compound; functional; density (d) [g/cm^3]
amorphous Se69Al31 oxynitride with 20% N; an ML model of a learned potential; 3.63